# Properties predicted by machine learning for materials that may not exist

Gd2PtSe [Cmcm]
functional: ML-r²SCAN
optical reflectivity R at 633 nm: 34.1 %

Ca5Pd4Au [Immm]
functional: ML-r²SCAN
optical reflectivity R at 633 nm: 73.3 %

Hf15FeSi2IrW4 [P-62m]
functional: ML-r²SCAN
optical reflectivity R at 633 nm: 54.6 %

CuTiGa [F-43m]
functional: ML-r²SCAN
optical reflectivity R at 633 nm: 51.3 %

Ir2SnSb [P-6m2]
functional: ML-r²SCAN+rVV10
optical reflectivity R at 633 nm: 56.5 %

Cu2NiSn [Ama2]
functional: ML-r²SCAN
optical reflectivity R at 633 nm: 55.0 %

Sc2Mg2Si2B [C2/m]
functional: ML-r²SCAN
optical reflectivity R at 633 nm: 48.5 %

Y6MgAl5 [Cmmm]
functional: ML-r²SCAN
optical reflectivity R at 633 nm: 60.3 %

Sc6Pt2Al [Immm]
functional: ML-r²SCAN
optical reflectivity R at 633 nm: 57.0 %

Ba3Au5 [P4/mmm]
functional: ML-r²SCAN
optical reflectivity R at 633 nm: 45.0 %

BaBiCa2Pd [P4/mmm]
functional: ML-r²SCAN
optical reflectivity R at 633 nm: 39.1 %

Ti4Os2O [Fd-3m]
functional: ML-r²SCAN
optical reflectivity R at 633 nm: 53.9 %

LaNi4Ir [Cmmm]
functional: ML-r²SCAN
optical reflectivity R at 633 nm: 63.1 %

FeB-type thorium monosilicide
functional: ML-r²SCAN
optical reflectivity R at 633 nm: 57.2 %

Sc2Ir3Sn9 [Cmcm]
functional: ML-r²SCAN
optical reflectivity R at 633 nm: 55.5 %

Sr4Mn3In4Ga4Pd [P-4m2]
functional: ML-r²SCAN
optical reflectivity R at 633 nm: 57.7 %